Within ML-r2SCAN+rVV10, WSi2(001) grown on Cs2S3(110) is found to have a minimum distance across the interface d_min of 2.25 Å.
Dy(10-10) grown on MoN(10-10) was studied in ML-r2SCAN+rVV10, where its minimum distance across the interface d_min equals 2.21 Å.